Predictions of a model fitted to DFT for materials that may not exist (not calculations):

BaCaNF (11-20) surface in R3m, no. 160, from the bulk band edges | ML-HSE06 | ionization potential (IP) 2.54 eV
LiTiMnCuO₆ in Cm, no. 8 | ML-r2SCAN+U | average electron effective mass 4.5 mₑ
amorphous Al₅₄In₂₄Si₁₄Se₈ | ML-r2SCAN with HSE06's shift (remark: a learned potential made the glass; this method failed a lab check) | estimated Tauc band gap 1.40 eV
AgCd₂GaS₄ in I-42m, no. 121, V_Ga defect | ML-r2SCAN+rVV10 with HSE06 band edges (remark: further charges may be stable) | acceptor ionization energy (0/-1) 1.12 eV
CdIn4Au2Se6S2 in F-43m | ML-r2SCAN | modulus of rigidity (G) 16.4 GPa
tungsten diselenide (0001) grown on sodium sulfide (111) | ML-r2SCAN+rVV10 (remark: this method failed a lab check) | interface separation energy 0.27 J m⁻²
AlGaN₂(0001) with an Ag₃Sn overlayer | ML-r2SCAN | interfacial energy γ 1.33 J m⁻²
K₂BaZnP₂ in Pmc2₁, no. 26 | ML-HSE06 | estimated band gap 1.09 eV